ML-r2SCAN meta-GGA gives the Ag-Zn-Pd compound Ag3Zn3Pd (P6_3/m, hexagonal) a smallest eigenvalue of the unscreened plasma frequency tensor of 6.43 eV.
ML-r2SCAN meta-GGA predicts that the Rh-Zn compound Rh2Zn (P2/m, monoclinic) has a smallest eigenvalue of the unscreened plasma frequency tensor of 3.98 eV.
ML-r2SCAN meta-GGA gives OsSn (C2/m) a smallest eigenvalue of the unscreened plasma frequency tensor of 2.30 eV.
ML-r2SCAN meta-GGA predicts that Sc6Co2Pd (Immm) has a smallest eigenvalue of the unscreened plasma frequency tensor of 1.35 eV.
ML-r2SCAN meta-GGA gives Fe3Ir10Pd5 (P-6c2) a smallest eigenvalue of the unscreened plasma frequency tensor of 2.33 eV.
ML-r2SCAN meta-GGA predicts that the Ca-Cu-Ag compound Ca3Cu2Ag4 (C2/m, monoclinic) has a smallest eigenvalue of the unscreened plasma frequency tensor of 4.38 eV.
ML-r2SCAN meta-GGA gives Zn2Ir18Pt4Rh3 (P2221) a smallest eigenvalue of the unscreened plasma frequency tensor of 3.40 eV.
ML-r2SCAN meta-GGA predicts that calcium rhodium boride (CaRh2B) (P6_222, hexagonal) has a smallest eigenvalue of the unscreened plasma frequency tensor of 3.16 eV.
ML-r2SCAN meta-GGA gives YSbCr (P-6m2) a smallest eigenvalue of the unscreened plasma frequency tensor of 1.65 eV.
ML-r2SCAN meta-GGA gives the Pd-Ir-Ni compound Pd5Ir2Ni (Immm, orthorhombic) a smallest eigenvalue of the unscreened plasma frequency tensor of 4.40 eV.
ML-r2SCAN meta-GGA gives the Mg-Ni-Zn-Cu compound Mg2Ni5ZnCu2 (P4/mbm, tetragonal) a smallest eigenvalue of the unscreened plasma frequency tensor of 3.63 eV.
ML-r2SCAN meta-GGA predicts that the Ca-Nb compound Ca4Nb (I4/mmm, tetragonal) has a smallest eigenvalue of the unscreened plasma frequency tensor of 2.27 eV.